Estimates, from a fitted model

For each compound: ML-estimated optical dielectric constant; ML-estimated heat conductivity [W m⁻¹ K⁻¹]
NdFeSe3 (Pnma, No. 62), 12.4 1.17
KNi0.85Sc0.15F3, 2.12 3.34
Ca2Zn2Sc12O22, 3.99 4.16
GeP0.98As0.02, 12.4 12.0
RbTcICl4, 3.92 0.74
RbHg3S2F3, 3.99 0.56
Cl11MnNa9, 2.46 1.66
Cu2ZnSnS1.01Se2.99, 8.5 2.48
Pb1.83Mg0.4Nb1.6O6.39, 5.7 1.06
CaAlZnF7, 1.97 2.52
EuHf3Fe3Cl20, 3.30 0.91
FeI3, 6.0 1.11
Mg0.86Mn0.14Te, 5.7 2.26
Ba2Cu(BrO)2, 4.42 2.49
RbNd3Nb2GeO12, 4.12 1.06
LiVSiO5, 3.75 3.84
Tb6Ca(SiSe7)2, 7.1 0.75
Bi(AlO2)3, 3.53 4.08
GePr2MnS5, 8.0 1.04
CuBr0.99F0.01, 4.07 1.00
RbCa4Sb4As7, 12.4 2.51
Ga2PtS4, 6.9 5.8
AsF3 (Pnma), 2.29 1.25
O2SeY2, 4.89 8.2
RbSc(MoO4)2, 3.24 2.48
Gd4Si3O12, 3.46 3.03
manganese tetrafluoride (I-43m, No. 217), 2.73 2.27
Rb4BiMo2Au3O14, 3.86 1.08
Nd2CoO4, 4.75 2.91
RbFe(WO4)2 (P-3m1, No. 164), 3.49 2.51
As0.04B4.182O, 5.5 52
Pb0.28Sn0.72Te, 44.2 2.06